Estimates for ideal, clean interfaces

* cubic ScPt(110) on top of hexagonal ZrNi3(0001): ML-estimated r2SCAN+rVV10 interface separation energy 3.44 J m-2
* orthorhombic HfSi(001) on top of cubic Rb2PbCl6(110): ML-estimated r2SCAN+rVV10 (remark: this method failed a lab check: work of separation) interface separation energy 1.59 J m-2
* tetragonal MnGa(001) on top of orthorhombic CaPtO3(010): ML-estimated r2SCAN+rVV10 (remark: this method failed a lab check: work of separation) interface separation energy 4.43 J m-2
* cubic Cu(100) on top of hexagonal AuSn(10-10): ML-estimated r2SCAN+rVV10 interface separation energy 2.11 J m-2
* cubic TiW(100) [bcc (100)] on top of tetragonal SrO2(001): ML-estimated r2SCAN+rVV10 (remark: this method failed a lab check: work of separation) interface separation energy 6.78 J m-2
* orthorhombic Ru4Si3(001) on top of GaSe(0001) [P-6m2]: ML-estimated r2SCAN+rVV10 (remark: this method failed a lab check: work of separation) interface separation energy 0.75 J m-2
* hexagonal Pt2Si3(0001) on top of cubic CoSi2(111): ML-estimated r2SCAN+rVV10 interface separation energy 3.7 J m-2
* rhombohedral Y2C(10-14) on top of cubic HfMo2(100): ML-estimated r2SCAN+rVV10 interface separation energy 3.39 J m-2
* Pm-3m ZrIr3(100) on I41/a SrZnF4(001): ML-estimated r2SCAN+rVV10 (remark: this method failed a lab check: work of separation) interface separation energy 1.84 J m-2
* tetragonal Ti2N(111) on top of monoclinic ZnV2O6(001): ML-estimated r2SCAN+rVV10 (remark: this method failed a lab check: work of separation) interface separation energy 3.3 J m-2
* Pm-3m ThRh3(111) on P63/mmc Zr(0001): ML-estimated r2SCAN+rVV10 interface separation energy 4.36 J m-2
* orthorhombic Ag2O3(010) on top of orthorhombic ZnGeN2(010): ML-estimated r2SCAN+rVV10 interface separation energy 2.43 J m-2
* hexagonal Co(10-10) on top of monoclinic HfTe3(001): ML-estimated r2SCAN+rVV10 interface separation energy 1.35 J m-2
* La(001) on Ti-ended Ti2GaC(0001) (211 MAX structure): ML-estimated r2SCAN+rVV10 (remark: this method has passed no lab check, and failed one on pairs that react) work of interfacial separation per unit area 2.58 J m-2
* orthorhombic Si2N2O(100) on top of tetragonal CdAs2(110): ML-estimated r2SCAN+rVV10 interface separation energy 1.57 J m-2
* cubic Fe3Al(100) on top of cubic NbC(100): ML-estimated r2SCAN+rVV10 interface separation energy 3.56 J m-2